Machine-learning estimates, not calculations

{"formula": "α-quartz silica", "case": "V_{O}-Fᵢ pair", "xc": "estimated HSE", "pair binding energy ((V_{O}–Fᵢ)⁺ from V_{O}²⁺ + Fᵢ⁻, energy cost of separating the pair) [eV]": 4.79}
{"formula": "m-hafnium oxide", "case": "As_{Hf}-Li_{Hf} pair", "xc": "ML-HSE", "remark": "shallow levels aren't counted", "(+/0) CTL above the VBM [eV]": 0.98}
{"formula": "SiC (silicon carbide)", "sg": "P6₃mc", "case": "Zrᵢ migration, 4H, doubly positive", "xc": "ML-HSE", "migration barrier [eV]": 2.14}
{"formula": "ZnTe", "sg": "F-43m", "case": "Mo migration by the interstitial mechanism, zinc-blende, charge +3", "xc": "surrogate HSE", "migration barrier [eV]": 1.47}